Calculated results with some random noise added

Calculations on a nearest-neighbor N_{O}–Nb_{Sn} pair in rutile SnO2 [No. 136] with approximate HSE (remark: N_O–Nb_Sn(+6) may not be converged; the host may rearrange around N_O–Nb_Sn(+6)) yield a (6+/+) transition level above the valence band of 0.64 eV.

With approximate HSE, we obtain for Hf on Zr's site next to interstitial H in monoclinic ZrO2 [P21/c] a (+/-) transition level above the valence band of 4.02 eV.

With approximate HSE, we obtain for a nearest-neighbor C_{Al}–V_{O} pair in α-Al2O3 (remark: C_Al–v_O(+3) may not be converged; C_Al–v_O can rearrange into a lower defect) a (3+/+) transition level above the valence band of 2.96 eV.

Calculations on a nearest-neighbor W_{Hf}–H_{i} pair in ordered Hf0.5Zr0.5O2 [No. 7] (an ordered alloy) with approximate HSE (remark: some electrons of W_Hf–H_i(-3) may be the host's own) yield a (2-/3-) triple acceptor level above the valence band of 4.61 eV.

With approximate HSE, we obtain for a defect pair of Al on the Si site and vanadium on the Si site in 4H-SiC a (0/-) acceptor level above the valence band of 1.52 eV.

With approximate HSE, we obtain for a nearest-neighbor Ga_{Al}–H_{i} pair in aluminum nitride AlN a (+/-) transition level above the valence band of 2.85 eV.

Calculations on a nearest-neighbor S_{O}–Cu_{i} pair in monoclinic HfO2 with approximate HSE (remark: a level of S_O–Cu_i may be missing) yield a (+/-) transition level above the valence band of 4.67 eV.